Estimates, from a fitted model

Columns: ML-estimated band-gap energy [electronvolts]; ML-estimated incompressibility [gigapascals]; ML-estimated Young's modulus [GPa]; ML-estimated formation enthalpy [eV/atom]
Tl0.04Na0.96NbO3 3.4 120 137 -2.7
LiF0.25H0.75 5.9 37 91 -1.1
LiGa0.69In0.31Te2 1.8 30 31.8 -0.70
Ce4Te3O4 1.4 68 81 -2.9
KBiSe0.4Te0.6O 1.0 34 42.1 -1.1
Cd0.7Zn0.3SiP2 2.2 90 116 -0.32
Ba2SeO 3.2 48 58 -2.6
Y2V2S7 0.78 67 75 -1.6
GaHoTeO6 4.4 160 195 -2.4
K2Nd0.05Gd1.95Sb2Se9 1.3 28 34.8 -1.1
orthorhombic Gd0.36Ga0.64FeS3 (Pnma) 1.1 63 75 -1.0
monoclinic RhKF4 (P21/c) 2.8 52 62 -2.3
EuCsGeS4 1.8 25 31.5 -1.4
monoclinic Tb3PrS6 (P21/m) 2.3 77 90 -2.4
K5.76Rb0.24CuTe2O10 2.4 51 63 -1.7
Ir8I2O11 1.3 150 142 -0.63